Estimated by a model fitted to DFT

{"compound": "TiAl(101) coating on MgTiO3(0001) (ilmenite structure)", "method": "ML-predicted r2SCAN+rVV10", "remark": "this method failed a lab check: a work of adhesion's change between two substrates", "ideal work of separation (W_sep) [J/m²]": 1.72}
{"compound": "KMgH3(100)/Cu3NbSe4(100)", "method": "ML-predicted r2SCAN+rVV10", "separation work [J/m²]": 0.71}
{"compound": "BaAg5(11-21)/NbPd3(112)", "method": "ML-predicted r2SCAN+rVV10", "separation work [J/m²]": 2.49}
{"compound": "Ce(001) coating on TiSi(210) (FeB structure)", "method": "ML-predicted r2SCAN+rVV10", "remark": "this method has passed no lab check, and failed one on pairs that react", "ideal work of separation (W_sep) [J/m²]": 2.37}
{"compound": "Bi(0001) coating on RuO2(101) (rutile structure)", "method": "ML-predicted r2SCAN+rVV10", "remark": "this method has passed no lab check, and failed one on pairs that react", "ideal work of separation (W_sep) [J/m²]": 0.78}
{"compound": "Al(111) coating on Si-terminated W5Si3(110) (W5Si3 structure)", "method": "ML-predicted r2SCAN+rVV10", "remark": "this method has passed no lab check, and failed one on pairs that react", "ideal work of separation (W_sep) [J/m²]": 2.13}
{"compound": "PtGe2(110)/MoP(10-11)", "method": "ML-predicted r2SCAN+rVV10", "separation work [J/m²]": 2.32}
{"compound": "P42/mnm RuO2(100) on Cmcm CaSO4(100)", "method": "ML-predicted r2SCAN+rVV10", "remark": "this method failed a lab check: work of separation", "separation work [J/m²]": 0.38}
{"compound": "CuAu(101) coating on NiGe(111) (MnP structure)", "method": "ML-predicted r2SCAN+rVV10", "remark": "this method has passed no lab check, and failed one on pairs that react", "ideal work of separation (W_sep) [J/m²]": 2.33}
{"compound": "MoGe2(001)/SiC2N4(110)", "method": "ML-predicted r2SCAN+rVV10", "remark": "this method failed a lab check: work of separation", "separation work [J/m²]": 0.77}
{"compound": "P63/mmc Co(0001) on Fd-3m LuIr2(111)", "method": "ML-predicted r2SCAN+rVV10", "separation work [J/m²]": 3.84}
{"compound": "TiB(101)/Cs2SnCl6(111)", "method": "ML-predicted r2SCAN+rVV10", "remark": "this method failed a lab check: work of separation", "separation work [J/m²]": 2.32}
{"compound": "Cd(0001) coating on LiGaO2(100) (β-NaFeO2 structure)", "method": "ML-predicted r2SCAN+rVV10", "remark": "this method failed a lab check: a work of adhesion's change between two substrates", "ideal work of separation (W_sep) [J/m²]": 1.12}
{"compound": "NiGe(101)/TlF3(101)", "method": "ML-predicted r2SCAN+rVV10", "remark": "this method failed a lab check: work of separation", "separation work [J/m²]": 2.72}
{"compound": "Na2PtO2(010)/SrHCl(001)", "method": "ML-predicted r2SCAN+rVV10", "separation work [J/m²]": 0.42}
{"compound": "Im-3m Na(100) on I4/mmm Ca4Sb2O(001)", "method": "ML-predicted r2SCAN+rVV10", "remark": "this method failed a lab check: work of separation", "separation work [J/m²]": 0.39}
{"compound": "P63/mmc V2GaC(0001) on I-4 ZnGa2S4(100)", "method": "ML-predicted r2SCAN+rVV10", "remark": "this method failed a lab check: work of separation", "separation work [J/m²]": 2.71}
{"compound": "V3B4(001)/Mo2N(001)", "method": "ML-predicted r2SCAN+rVV10", "separation work [J/m²]": 6.45}
{"compound": "Cu3Au(111) coating on YAlO3(001) (orthorhombic perovskite structure)", "method": "ML-predicted r2SCAN+rVV10", "remark": "this method failed a lab check: a work of adhesion's change between two substrates", "ideal work of separation (W_sep) [J/m²]": 1.06}
{"compound": "V8N(100)/YbIn(110)", "method": "ML-predicted r2SCAN+rVV10", "separation work [J/m²]": 3.09}
{"compound": "ZrRh3(100)/TiB2(10-12)", "method": "ML-predicted r2SCAN+rVV10", "separation work [J/m²]": 5.23}
{"compound": "cubic GaN(110)/Al4C3(0001)", "method": "ML-predicted r2SCAN+rVV10", "separation work [J/m²]": 1.59}
{"compound": "Ti3InN(110)/Ir(110)", "method": "ML-predicted r2SCAN+rVV10", "separation work [J/m²]": 6.15}
{"compound": "TiGa3(101)/Mo2GaC(0001)", "method": "ML-predicted r2SCAN+rVV10", "separation work [J/m²]": 4.16}